Learned estimates of DFT results for known or invented materials (not calculations).

[ML-r2SCAN+rVV10 with HSE06 band edges] Nb2Se(001)/ZnF2(100) (remark: this method failed a lab check): electron barrier = 0.69 eV
[ML-r2SCAN+rVV10 with HSE06 band edges] R-3m PtCoO2(0001) on 4H SiC(10-10) (remark: this method failed a lab check): electron barrier = 1.96 eV
[ML-r2SCAN+rVV10 with HSE06 band edges] monoclinic MoO2(100)/Ag2BaSnSe4(010) (remark: this method failed a lab check): electron barrier = 0.52 eV
[ML-r2SCAN+rVV10 with HSE06 band edges] CuTe(001)/CdBr2(0001) [4H polytype] (remark: this method failed a lab check): electron barrier = 0.78 eV
[ML-r2SCAN+rVV10 with HSE06 band edges] Pd3B(010)/Cu2CdSiTe4(110) (remark: this method failed a lab check): electron barrier = 0.69 eV
[ML-r2SCAN+rVV10 with HSE06 band edges] PrMg(111)/WS2(0001) (remark: this method failed a lab check; 4f levels left out): electron barrier = 0.46 eV
[ML-r2SCAN+rVV10 with HSE06 band edges] Ta5Si3(101)/triclinic HfZrO4(101) [baddeleyite (-101)] (remark: this method failed a lab check): electron barrier = 1.23 eV
[ML-r2SCAN+rVV10 with HSE06 band edges] Au(111)/CuInTe2(110) (remark: this method failed a lab check): electron barrier = 0.37 eV
[ML-r2SCAN+rVV10 with HSE06 band edges] Fm-3m TiN(100) on Pnma LaYO3(100) (remark: this method failed a lab check): electron barrier = 2.19 eV
[ML-r2SCAN+rVV10 with HSE06 band edges] RuO2(100)/Ge2Sb2Te5(0001) (remark: this method failed a lab check): electron barrier = 0.39 eV
[ML-r2SCAN+rVV10 with HSE06 band edges] TaO2(100)/cubic HfO2(110), fit 3 (remark: this method failed a lab check): electron barrier = 1.02 eV
[ML-r2SCAN+rVV10 with HSE06 band edges] Mo3B2(201)/Mg2Ge(110) (remark: this method failed a lab check): electron barrier = 0.01 eV